These calculated values have been blurred a little, so none is exact

We ran approximate HSE06 on La substituting for Ca and La substituting for Ca on neighbouring sites in fluorite CaF2 and found that its binding energy of the complex formed via La_Ca(+1) + La_Ca(+1) → La_Ca–La_Ca(+2) is -0.78 eV.